# ML estimates for known or invented materials (not first-principles results)

When InGa2Ir2 (I4/mmm) is calculated with ML-r2SCAN, the largest principal plasma frequency is 5.95 eV.